Rough figures, taken from calculations and perturbed at random

B4 ZnO, Li_Zn-V_Zn pair; approximate HSE06; ε(-1/-2) − E_V: 1.28 eV
wurtzite GaN in P63mc, In_Ga substitutional defect and the P-on-N substitution side by side; approximate HSE06; +2/+1 level, VBM-referenced: 0.03 eV
ferroelectric orthorhombic HfO2, Al_Hf-Ta_Hf pair; approximate HSE06 (remark: some electrons of Al_Hf–Ta_Hf(-3) may be the host's own; some electrons of Al_Hf–Ta_Hf(-4) may be the host's own; Al_Hf–Ta_Hf(-4) may not be converged); -3/-4 level relative to the VBM: 4.94 eV
θ-Al2O3, nitrogen at an oxygen site paired with a vacant aluminum site; approximate HSE06 (remark: N_O–v_Al(+2) can rearrange into a lower defect; N_O–v_Al can rearrange into a lower defect); +3/+2 level, VBM-referenced: 1.38 eV
wurtzite AlN, S_N-Y_Al complex; approximate HSE06; ε(+1/0) above the valence band maximum: 4.89 eV
HfZrO4 in Pc, substitutional W on the Hf site next to Ga occupying one Hf site, an ordered alloy; approximate HSE06 (remark: some electrons of Ga_Hf–W_Hf(-4) may be the host's own; some electrons of Ga_Hf–W_Hf(-7) may be the host's own; Ga_Hf–W_Hf(-7) may not be converged; the host may rearrange around Ga_Hf–W_Hf(-7); a level of Ga_Hf–W_Hf may be missing); ε(-4/-7) above the valence band maximum: 5.42 eV
zinc-blende ZnTe, N_Te substitutional defect next to a vacancy on the Zn sublattice; approximate HSE06 (remark: N_Te–v_Zn(+1) can rearrange into a lower defect; the host may rearrange around N_Te–v_Zn(+1); N_Te–v_Zn can rearrange into a lower defect); ε(+1/0) referenced to the valence band edge: 0.27 eV
germanium, Si_Ge substitutional defect adjacent to a vacancy left by a missing Ge atom; approximate HSE06 (remark: Si_Ge–v_Ge(-4) is lower with its parts further apart; at or just beyond a band edge in HSE06); ε(-3/-4) above the valence band maximum: 0.95 eV
beta-Ga2O3, substitutional nitrogen on the oxygen sublattice beside beryllium replacing a gallium atom; approximate HSE06; transition level above valence band (-1/-2): 3.36 eV
zinc-blende ZnS in F-43m, vacant sulfur site next to a vacancy on the zinc site; approximate HSE06 (remark: the host may rearrange around v_S–v_Zn(+2)); E(+2/0) − E_VBM: 0.36 eV
alpha-quartz SiO2, C_O-Zr_Si complex; approximate HSE06 (remark: the host may rearrange around C_O–Zr_Si(+1)); transition level above valence band (+1/0): 3.29 eV
orthorhombic Si2N2O, complex of a vacant oxygen site and a H_i interstitial; approximate HSE06; ε(-1/-2) above the valence band maximum: 6.47 eV
C in Fd-3m, S at a site normally held by C next to Sn on the C sublattice; approximate HSE06 (remark: S_C–Sn_C(0) has rearranged away from the named sites; the host may rearrange around S_C–Sn_C(0); S_C–Sn_C(0) may not be converged); location of ε(+1/0) above the valence band edge: 2.58 eV
zircon, ZrSiO4, P on the Si sublattice in the first coordination shell of substitutional N on the O site; approximate HSE06 (remark: the host may rearrange around N_O–P_Si(+3)); +3/+2 level relative to the VBM: 0.53 eV
zinc-blende ZnSe, Cl on Se's site next to a vacancy of Se; approximate HSE06 (remark: the host may rearrange around Cl_Se–v_Se(+1)); energy of the +3/+1 transition above the valence band top: 0.49 eV
rhombohedral LaAlO3, Ca_La-Sr_La pair; approximate HSE06; +1/0 thermodynamic level (from VBM): 0.59 eV
monoclinic ZrO2, Ge_Zr-F_i complex; approximate HSE06 (remark: Ge_Zr–F_i(+2) can rearrange into a lower defect; Ge_Zr–F_i can rearrange into a lower defect; the host may rearrange around Ge_Zr–F_i(+2)); (+2/0) level measured from the valence band maximum: 0.66 eV
bixbyite Y2O3, Al_Y-Ca_Y pair; approximate HSE06 (remark: the host may rearrange around Al_Y–Ca_Y(+1)); energy of the +1/0 transition above the valence band top: 0.9 eV
hexagonal La2O3, Zr_La-H_i complex; approximate HSE06; location of ε(0/-2) above the valence band edge: 4.35 eV
B1 MgO, Ga_Mg-V_O pair; approximate HSE06; +3/+2 level, VBM-referenced: 2.72 eV
4H-SiC, complex of substitutional Ti on the Si sublattice and a vacant C site; approximate HSE06; thermodynamic +2/+1 level above the valence band: 0.75 eV
ZB GaAs, nearest-neighbour pair of Si substituting for As and a single Si atom replacing As; approximate HSE06; ε(-1/-2) above the valence band maximum: -0.3 eV
argutite (GeO2), 1NN complex of substitutional N on the O site with one N atom in place of a host O atom; approximate HSE06; (0/-1) level measured from the valence band maximum: 2.3 eV
β-Si3N4, Si vacancy and a single O interstitial side by side; approximate HSE06 (remark: v_Si–O_i(-4) may not be converged; v_Si–O_i can rearrange into a lower defect); -3/-4 level relative to the VBM: 2.75 eV
wurtzite BeO in P63mc, V_Be-H_i complex; approximate HSE06; transition level above valence band (+1/0): 0.83 eV
silicon, As on Si's site next to Pt on Si's site; approximate HSE06; transition level above valence band (0/-1): 1.22 eV